Estimated by a model fitted to DFT

Crystal	Space group	Case	Theory	Long-range migration barrier [eV]
SiC	F-43m	Ti migration by the interstitial mechanism, 3C, charge 0	ML-estimated r2SCAN	2.24